Estimated by a model fitted to DFT

{"compound": "Pnnm CaBr2(010) on P42/mnm MgH2(110)", "method": "surrogate r2SCAN+rVV10", "work of separation [J/m²]": 0.63}
{"compound": "Fe(110) on B-ended ZrB2(0001) (aluminium diboride structure)", "method": "surrogate r2SCAN+rVV10", "remark": "this method has passed no lab check, and failed one on pairs that react", "work of separation [J/m²]": 5.28}
{"compound": "HfTe₅ (010)/Ti₂O (0001) interface", "method": "surrogate r2SCAN+rVV10", "work of separation [J/m²]": 2.05}
{"compound": "monazite-type LaPO₄ (001)/CuAu (101) interface", "method": "surrogate r2SCAN+rVV10", "remark": "this method failed a lab check: a work of adhesion's change between two substrates", "work of separation [J/m²]": 0.7}
{"compound": "ThN (100)/TaSi₂ (101̄1) interface", "method": "surrogate r2SCAN+rVV10", "work of separation [J/m²]": 2.19}
{"compound": "F-43m SiC(110) on P2/c InNbO4(110)", "method": "surrogate r2SCAN+rVV10", "work of separation [J/m²]": 2.27}
{"compound": "Ta₂N (101̄0)/ZrGe (010) interface", "method": "surrogate r2SCAN+rVV10", "work of separation [J/m²]": 3.59}
{"compound": "KNbO₃ (010)/BiInO₃ (010) interface", "method": "surrogate r2SCAN+rVV10", "work of separation [J/m²]": 1.96}
{"compound": "K₂HgO₂ (001)/ThOSe (001) interface", "method": "surrogate r2SCAN+rVV10", "work of separation [J/m²]": 0.31}
{"compound": "C (111) (diamond type)/Bi (0001) interface", "method": "surrogate r2SCAN+rVV10", "remark": "this method failed its lab check", "work of separation [J/m²]": 0.39}
{"compound": "Pd₃Sn (110)/SiO₂ (100) (P4₁2₁2) interface", "method": "surrogate r2SCAN+rVV10", "remark": "this method failed a lab check: work of separation", "work of separation [J/m²]": 1.93}
{"compound": "Fm-3m TiC(100) on Fddd InOF(011)", "method": "surrogate r2SCAN+rVV10", "remark": "this method failed a lab check: work of separation", "work of separation [J/m²]": 1.44}
{"compound": "As₂Te₃ (001)/Li₂CeP₂ (0001) interface", "method": "surrogate r2SCAN+rVV10", "work of separation [J/m²]": 0.44}
{"compound": "P6222 NbGe2(10-10) on Fm-3m Ir(100)", "method": "surrogate r2SCAN+rVV10", "work of separation [J/m²]": 4.48}
{"compound": "Sr₂B₂O₅ (001)/CaWO₄ (001) interface", "method": "surrogate r2SCAN+rVV10", "work of separation [J/m²]": 0.83}
{"compound": "Ta₂AlC (0001)/Ti₃InN (111) interface", "method": "surrogate r2SCAN+rVV10", "work of separation [J/m²]": 5.28}